# Surrogate-model predictions for known or invented materials (not first-principles results)

ML-r2SCAN+rVV10 shifted to the HSE06 gap run on monoclinic CeLi2Cs2S4 (C2/m) finished: optical birefringence at 589 nm = 0.235
ML-r2SCAN+rVV10 shifted to the HSE06 gap run on BaAg2Pa2O7 (I4/mmm) finished: optical birefringence at 589 nm = 0.053
ML-r2SCAN shifted to the HSE06 gap run on tetragonal CdK2SiO4 (I-4) finished: optical birefringence at 589 nm = 0.0183
ML-r2SCAN+rVV10 shifted to the HSE06 gap run on Sr3Mg5Te8 (R-3m) finished: optical birefringence at 589 nm = 0.0124
ML-r2SCAN+rVV10 shifted to the HSE06 gap run on rhombohedral Pu2RbCl7 (R3m) finished: optical birefringence at 589 nm = 0.036
ML-r2SCAN shifted to the HSE06 gap with spin–orbit coupling run on Fr3ScAs2 (Pmc21) finished: optical birefringence at 589 nm = 0.28
ML-r2SCAN shifted to the HSE06 gap run on triclinic Mo2AgSrO8 (P-1) finished: optical birefringence at 589 nm = 0.94
ML-r2SCAN+rVV10 shifted to the HSE06 gap run on orthorhombic TaMoOF9 (Pmn21) finished: optical birefringence at 589 nm = 0.073
ML-r2SCAN shifted to the HSE06 gap run on orthorhombic W2Al2Li5S11 (Pmm2) finished: optical birefringence at 589 nm = 0.29
ML-r2SCAN+U shifted to the HSE06 gap run on rhombohedral PuUS4 (R-3m) finished: optical birefringence at 589 nm = 0.60
ML-r2SCAN+rVV10 shifted to the HSE06 gap run on cubic MgK4I6 (Im-3m) finished: optical birefringence at 589 nm = 0.0035
ML-r2SCAN+U shifted to the HSE06 gap run on orthorhombic GeMn2O10As2 (Fddd) finished: optical birefringence at 589 nm = 0.209
ML-r2SCAN+U shifted to the HSE06 gap run on monoclinic RaMnS2O8 (C2/c) finished: optical birefringence at 589 nm = 0.0174
ML-r2SCAN+U shifted to the HSE06 gap run on BaZnCrF7 (P21/c) finished: optical birefringence at 589 nm = 0.0137
ML-r2SCAN shifted to the HSE06 gap run on triclinic Na3CrC6N6 (P-1) finished: optical birefringence at 589 nm = 0.057
ML-r2SCAN shifted to the HSE06 gap run on ScIn28Ga3O48 (P-1) finished: optical birefringence at 589 nm = 0.0087
ML-r2SCAN shifted to the HSE06 gap run on tetragonal Ta2MgN4 (I-4) finished: optical birefringence at 589 nm = 0.104
ML-r2SCAN+rVV10 shifted to the HSE06 gap run on triclinic WK3OSe3Cl (P-1) finished: optical birefringence at 589 nm = 0.35
ML-r2SCAN+rVV10 shifted to the HSE06 gap run on SrCl4 (P-1) finished: optical birefringence at 589 nm = 0.94
ML-r2SCAN+rVV10 shifted to the HSE06 gap run on triclinic Ca2Sr3Ra6Ba4S15 (P-1) finished: optical birefringence at 589 nm = 0.0035
ML-r2SCAN shifted to the HSE06 gap run on monoclinic TaMgBaN3 (P21/m) finished: optical birefringence at 589 nm = 0.247
ML-r2SCAN+rVV10 shifted to the HSE06 gap run on Fr2NbCoSe3O4 (P-1) finished: optical birefringence at 589 nm = 0.58
ML-r2SCAN+rVV10 shifted to the HSE06 gap run on C8H14NiN4O6 (P21) finished: optical birefringence at 589 nm = 0.150
ML-r2SCAN shifted to the HSE06 gap run on monoclinic Ba3Si4P6 (P21/m) finished: optical birefringence at 589 nm = 0.216